cubic V6AuSb (F-43c)
functional: ML-r²SCAN
B0: 147 GPa

rhombohedral SrGa4Te7 (R3)
functional: ML-r2SCAN+rVV10
B0: 22 GPa